Predictions of a model fitted to DFT for real and hypothetical materials (not first-principles results)

Compound & Symmetry & Case & Method & Remark & Result \\
\hline
Ge22H30N4O12Zn3 & P-1 & - & ML-r²SCAN+rVV10 & - & E_form -0.54 eV per atom \\
BiSb7Te12 & C2/m & N_Te center & ML-r²SCAN+rVV10 with HSE06 band edges & further charges may be stable & E(1-/0) - E_VBM 0.00 eV \\
amorphous La48Hf28Al24 oxide & - & - & ML-r2SCAN & a learned potential made the glass & zero-frequency dielectric constant 19.9 \\
a-Te-As-Sc-Se (26 at.% As, 14 at.% Sc and 13 at.% Se, balance Te) & - & - & an ML model of a learned potential & - & ρ 5.02 g/cm^3 \\
Cs4Eu3Ga10H38 & P21212 & - & ML-r2SCAN & - & CBM effective mass 0.90 m_e \\
PtTe/1L SnSe contact & - & - & ML-r²SCAN+rVV10 with HSE06 band edges & this method failed a lab check & ΦBn 1.23 eV \\
MgAl2C2 & P-3m1 & Li_Mg center & ML-r²SCAN with HSE06 band edges & further charges may be stable & E(1-/0) - E_VBM 0.00 eV \\
Sb2AsS2 & C2/m & H_i center & ML-HSE06 & further charges may be stable & E(0/1+) - E_VBM 0.63 eV \\
RhBi in contact with AlGaN2(10-10) & - & - & ML-r²SCAN with HSE06 band edges & this method failed a lab check & ΦBn 2.28 eV \\
PbHf0.25Sn0.75O3/NaTa0.25Sb0.75O3 interface on GdScO3(001) & - & - & an ML model of a dielectric-dependent hybrid with spin–orbit coupling & this method failed a lab check & VBM of the first layer relative to the second layer 1.13 eV \\
Cu6NbVSe8 & P-1 & - & an ML model of an optimally tuned hybrid with spin-orbit coupling & - & predicted band gap Eg 1.87 eV \\
Sc2Zn3Cu2Au2 & P4/mmm & - & ML-r2SCAN & - & Drude plasma frequency calculated with r2SCAN 5.28 eV \\
Ni31Os & I4/mmm & - & ML-r2SCAN & - & predicted band gap Eg 0.00 eV \\
Nb2CoPt & P4/mmm & - & ML-r2SCAN & - & predicted band gap Eg 0.00 eV \\
Hf6Zr8N19 & C2/m & - & ML-r2SCAN & - & shear elastic modulus 107 GPa \\
HfBr4 & P2/c & - & ML-r²SCAN+rVV10 & - & CBM effective mass 2.72 m_e \\
ErGa3 in contact with β-Ga2O3(001) & - & - & ML-r2SCAN & - & interfacial energy -0.86 J/m^2 \\
Pr2(CN2)3 & C2/m & V_Pr center & ML-r²SCAN+rVV10 with HSE06 band edges & further charges may be stable; 4f levels left out & E(1-/0) - E_VBM 1.16 eV \\
NbAl3 in contact with AlN(10-10) & - & - & ML-r²SCAN with HSE06 band edges & this method failed a lab check & ΦBn 2.50 eV \\
In2Cr3O12 & P2_13 & V_Cr center & ML-r²SCAN with HSE06 band edges & further charges may be stable & E(0/1+) - E_VBM 2.67 eV \\
TiAl3 in contact with Ge(110) & - & - & ML-r²SCAN with HSE06 band edges & this method failed a lab check & ΦBn 0.45 eV \\
Na14Ba2O9 & P-3 & O_i center & ML-r²SCAN with HSE06 band edges & further charges may be stable & E(1-/0) - E_VBM 2.31 eV \\
Bi5As3S3 & Pmm2 & (121) surface & ML-r²SCAN+rVV10 & - & surface energy γ 0.46 J/m^2 \\
tellurohauchecornite (BiNi9TeS8) & - & - & ML-PBEsol & - & shear elastic modulus 48.0 GPa \\